I11 Nb6 Ti3 (space group P$\bar{3}$m1) | ML-DD-RSH-CAM with spin-orbit coupling | predicted bandgap 1.0 eV
Al4 Pt1 Rh1 Sr2 (space group Amm2) | ML-r2SCAN meta-GGA | bulk modulus B 60 GPa
In2 S2 Se1 Si1 (space group C2/m) | ML-r2SCAN+rVV10 | effective mass of electrons 0.5 mₑ
Os(0001)/fluorite-structured CoSi$_{2}$(111) interface | ML-r2SCAN+rVV10 (remark: this method failed a lab check) | work of separation 4.3 J/m^2
AgInSe2 (space group I-42d), Ag migration by the interstitial mechanism, charge: 1, path: the easiest | ML-HSE06 on a learned potential's paths | barrier height for migration 0.1 eV
Al$_{0.6875}$Ga$_{0.3125}$As$_{0.1875}$P$_{0.8125}$/Al$_{x}$Ga$_{1-x}$P (x = 0.9375) heterojunction grown on AlAs$_{0.8125}$Sb$_{0.1875}$(001) | ML-HSE06+SOC (remark: this method failed a lab check) | valence band offset E$_{v}$(Al$_{0.6875}$Ga$_{0.3125}$As$_{0.1875}$P$_{0.8125}$) − E$_{v}$(Al$_{0.9375}$Ga$_{0.0625}$P) 0.2 eV
C7 Co2 N1 Y14 Zn8 (space group Cmcm) | ML-r2SCAN meta-GGA | bulk modulus B 87 GPa
Ba1 Rb2 Se2 (space group Pnma), interstitial H (H$_\text{i}$) | ML-HSE06 hybrid DFT (remark: further charges may be stable) | (+/0) thermodynamic transition level above the valence band edge 1.7 eV
Li2 Mg1 P1 Rb3 S1 Se1 (space group P4/nmm) | ML-HSE06 hybrid DFT | predicted bandgap 2.4 eV
Re(0001)/shcherbinaite-structured V$_{2}$O$_{5}$(001) interface | ML-r2SCAN+rVV10 with HSE06 band edges | n-type Schottky barrier height 0.5 eV
La3RhAg (space group Cmcm), (023) surface | ML-r2SCAN meta-GGA | electron work function 2.8 eV
amorphous Ge8Te66Ag26 | ML-r2SCAN+rVV10 (remark: a learned potential made the glass) | energy of formation 0.0 eV/atom